These calculated values have been blurred a little, so none is exact.

For a Mg dopant on a Ti site neighboring a N dopant on an O site in anatase (O2Ti), we find the approximate r²SCAN relative energy of the most stable configuration found at 4.27 Å separation (q = -3, closest pair set to zero) to be about -0.4 eV.
Property: relative energy of the most stable configuration found at 5.45 Å separation (q = +2, closest pair set to zero); system: a substitutional Ge dopant neighboring a substitutional Se dopant in diamond cubic Si (Fd-3m, cubic); approximate r²SCAN value: about -0.07 eV.
Approximate r²SCAN predicts the relative energy of the most stable configuration found at 4.03 Å separation (q = +1, closest pair set to zero) for a C dopant on an O site neighboring a Mo dopant on an In site in bixbyite In2O3 (Ia-3, cubic) (remark: a level of C_O–Mo_In may be missing) to be about 2.25 eV.
Next is a P dopant on a C site neighboring a vanadium dopant on a Si site in 4H-CSi (P63mc, hexagonal), where approximate r²SCAN puts the relative energy of the most stable configuration found at 3.15 Å separation (q = +2, closest pair set to zero) at about 0.66 eV.
Approximate r²SCAN puts the relative energy of the most stable configuration found at 4.01 Å separation (q = -1, closest pair set to zero) for a substitutional B dopant neighboring a substitutional Sn dopant in diamond-cubic Ge at -0.09 eV.
The predicted relative energy of the most stable configuration found at 3.87 Å separation (q = -4, closest pair set to zero) for N on O's site next to a vacancy of Sc in cubic Sc2O3 (Ia-3), using approximate r²SCAN, is -0.56 eV.
